According to ML-r2SCAN+U shifted to the HSE06 gap, Fe3(BO3)2 (space group No. 18) has a refractive index at 589 nm of 1.89.

At the ML-r2SCAN shifted to the HSE06 gap level, SrBeS2 (space group P-4m2) shows a Abbe number of 21.5.

At the ML-r2SCAN+rVV10 shifted to the HSE06 gap level, K2In5Sb3Se2S7 (space group P1) shows an onset of direct absorption at 10 per μm of 2.48 eV.

According to ML-HSE06, NaIr(SO4)2 (space group No. 12) has a predicted band gap with spin-orbit coupling of 3.79 eV.